1. Ru2B3/CdTe(110) Schottky contact: ML-r2SCAN energy per unit interface area 1.32 J/m²
2. LaPt2/CdZnTe2(001) Schottky contact: ML-r2SCAN energy per unit interface area -0.02 J/m²
3. YNi/GaAs(110) Schottky contact: ML-r2SCAN energy per unit interface area -1.34 J/m²
4. Y3Au2 on Si(001): ML-r2SCAN energy per unit interface area -0.34 J/m²